Approximate values from a learned model for materials that may not exist (not simulated directly):

C3H6Cl4CuN2O (#14) by ML-r2SCAN + spin-orbit coupling => conduction spin splitting 0.0 meV
Rb2WO4 (Pnma) by ML-r2SCAN + spin-orbit coupling => conduction spin splitting 0.0 meV
CsPTe3 (#19) by ML-r2SCAN + spin-orbit coupling => conduction spin splitting 14.5 meV
Sr4BiV6MoO22 (#1) by ML-r2SCAN + spin-orbit coupling => conduction spin splitting 0.7 meV
Ba4SrF10 (I4/mmm) by ML-r2SCAN + spin-orbit coupling => conduction spin splitting 0.0 meV
CuB2C2 (#58) by ML-r2SCAN + spin-orbit coupling => conduction spin splitting 0.0 meV
Zn3Ta4O13 (#2) by ML-r2SCAN + spin-orbit coupling => conduction spin splitting 0.0 meV
C6H6MgN4O4 (#2) by ML-r2SCAN + spin-orbit coupling => conduction spin splitting 0.0 meV
Rb3CeY3O8 (#14) by ML-r2SCAN + spin-orbit coupling => conduction spin splitting 0.0 meV
K2TlAlF8 (#10) by ML-r2SCAN + spin-orbit coupling => conduction spin splitting 0.0 meV
CsIn3Ga21P31 (#4) by ML-r2SCAN + spin-orbit coupling => conduction spin splitting 0.0 meV
NH4P(SCN)2 (#15) by ML-r2SCAN + spin-orbit coupling => conduction spin splitting 0.0 meV
Mg2SnGeN4 (I-42m) by ML-r2SCAN + spin-orbit coupling => conduction spin splitting 0.0 meV
La3CoSc2O9 (#164) by ML-r2SCAN + spin-orbit coupling => conduction spin splitting 0.0 meV
MgZnTe2 (I-42d) by ML-r2SCAN + spin-orbit coupling => conduction spin splitting 0.0 meV
Na3Li16CuN4Cl8 (#71) by ML-r2SCAN + spin-orbit coupling => conduction spin splitting 0.0 meV